Estimates for ideal, clean interfaces

estimated r²SCAN+rVV10 run on CoAl (110) in contact with MoN (101̄1) (remark: this method has passed no lab check, and failed one on pairs that react) finished: interfacial cleavage energy = 3.8 J m⁻²
estimated r²SCAN+rVV10 run on tetragonal HfO₂ (101)/monazite-type LaVO₄ (010) finished: work of separation (WoS) = 1.1 J m⁻²
estimated r²SCAN+rVV10 run on TiAl (101) in contact with ReB₂ (101̄0) (remark: this method has passed no lab check, and failed one on pairs that react) finished: interfacial cleavage energy = 5.3 J m⁻²
estimated r²SCAN+rVV10 run on Pm-3m Ba3SnO(110) on P-4m2 AlGaAs2(112) [zincblende (110)] (remark: this method failed a lab check: work of separation) finished: work of separation (WoS) = 1 J m⁻²